Estimates, from a fitted model

Columns: ML-estimated thermal conductivity λ [W/mK]; ML-estimated volume per atom [Å^3]; ML-estimated volume modulus [GPa]
Hf₆Bi₂Rh, 10.4 21.7 121
Zn₂GeS₄ (P2₁), 3.24 21.0 52
TlSr₂(OH)₇, 1.43 10.52 48.3
Re₃P₄, 16.7 14.38 222
SCeSn2, 11.0 25.8 66
LiY₀.₆Lu₀.₄F₄, 4.26 11.81 84
Ca2Mn3Ag2O9, 2.15 11.38 144
Nd₂Ge₂Se₇, 0.84 26.3 44.0